Calculated results with some random noise added

Compound & Space group & Case & Functional & Remark & Result \\
\hline
bixbyite Sc2O3 & - & F substituting for O paired with a H interstitial & approximate HSE06 & - & association energy for F_O(+1) + H_i(+1) → F_O–H_i(+2) -0.14 eV \\
m-ZrO2 & - & nearest-neighbor pair of Si substituting for Zr and N at an O site & approximate HSE06 & - & binding energy (positive if they attract) (N_O(-1) + Si_Zr(0) → N_O–Si_Zr(-1)) 0.48 eV \\
Ga2O3 & C2/m & titanium migration by the vacancy mechanism, β-phase, on Ga's site, paired with a vacancy of Ga, charge -2 & approximate HSE06 & - & energy barrier for diffusion (excluding formation) (along [0 1 0]) 2.46 eV \\
θ-Al2O3 & - & Mg occupying one Al site in the first coordination shell of Hf on the Al sublattice & approximate HSE06 & - & neutral-state association energy 6.03 eV \\
c-Si & - & B substituting for Si in the first coordination shell of the Pt_Si substitutional defect & approximate HSE06 & - & complex binding energy, B_Si(-1) + Pt_Si(0) → B_Si–Pt_Si(-1) -0.02 eV \\
α-GaN & - & phosphorus substituting for nitrogen next to the gallium vacancy & approximate HSE06 & P_N–v_Ga can rearrange into a lower defect & -1/-2 charge-state transition energy above the VBM 2.49 eV \\
monoclinic HfO2 & - & single F interstitial immediately neighbouring S on the O sublattice & approximate HSE06 & S_O–F_i can rearrange into a lower defect & +1/-1 thermodynamic level (from VBM) 2.93 eV \\
cubic diamond (C) & - & Ge on C's site next to interstitial H & approximate HSE06 & Ge_C–H_i(0) is lower with its parts further apart & 0/-1 level, VBM-referenced 3.56 eV \\
4H-SiC & - & complex of one F atom in an interstitial position and F occupying one C site at nearest-neighbour separation & approximate HSE06 & - & +2/+1 ionization level above the VBM 2.41 eV \\
alpha-quartz SiO2 & P3221 & gallium substituting for silicon paired with substitutional sulfur on the oxygen sublattice & approximate HSE06 & - & energy of the +1/0 transition below the conduction band bottom 5.74 eV \\
wurtzite BeO & P63mc & Be vacancy beside Li on the Be site & approximate HSE06 & Li_Be–v_Be(+1) can rearrange into a lower defect; Li_Be–v_Be can rearrange into a lower defect & ε(+1/0) above the valence band maximum 0.26 eV \\
cubic In2O3 & - & N_O-Si_In complex & approximate HSE06 & the host may rearrange around N_O–Si_In(+2) & +3/+2 ionization level above the VBM 1.66 eV \\
zinc-blende GaP & - & nearest-neighbor pair of a vacant P site and Mg substituting for Ga & approximate HSE06 & - & -2/-3 thermodynamic level (from VBM) 2.18 eV \\
zircon (ZrSiO4) & - & complex of aluminum substituting for silicon and nitrogen substituting for oxygen & approximate HSE06 & Al_Si–N_O(+4) has rearranged away from the named sites & E(+4/+3) − E_VBM 0.6 eV \\
crystalline InGaZnO4, with Ga and Zn ordered in rows & - & vacant Zn site as a nearest neighbour of a vacancy on the Zn sublattice & approximate HSE06 & v_Zn–v_Zn(0) can rearrange into a lower defect; v_Zn–v_Zn can rearrange into a lower defect & ε(0/-1) above the valence band maximum 1.55 eV \\
w-AlN & - & Ge_Al-V_Al pair & approximate HSE06 & - & energy of the +1/0 transition above the valence band top 1.45 eV \\